ML-r²SCAN+rVV10 with HSE06 band edges predicts that a scandium-site vacancy (VSc) in spinel MgSc2S4 (in the growth that favours it most) (remark: further charges may be stable) has a defect formation energy E^f for a mid-gap Fermi level of 3.05 eV.